At the ML-r²SCAN level, TaTi4Fe in Pbcn, #60 shows a maximum plasma frequency of 3.12 eV.
At the ML-r²SCAN level, Ga3Pt in P2_1/m, #11 shows a maximum plasma frequency of 6.32 eV.
According to ML-r²SCAN, CaTiGe3 in P63/mmc has a maximum plasma frequency of 2.90 eV.
At the ML-r²SCAN level, Ag3Au8In in P2/m, #10 shows a maximum plasma frequency of 7.67 eV.
According to ML-r²SCAN, MgWAg2 in Pmma has a maximum plasma frequency of 6.10 eV.
At the ML-r²SCAN level, LaPd4Al in Cmmm, #65 shows a maximum plasma frequency of 5.06 eV.
According to ML-r²SCAN, Tb5ZnS4 in P-31m has a maximum plasma frequency of 3.23 eV.
At the ML-r²SCAN level, La3NiZr2Al2Sn in Amm2, #38 shows a maximum plasma frequency of 2.48 eV.